Estimates for ideal, clean interfaces

| formula | functional | ideal work of separation (W<sub>sep</sub>) [J/m^2] |
|---|---|---|
| R-3m B(01-12) on I-42d CuBS2(101) | ML-r2SCAN+rVV10 | 2.34 |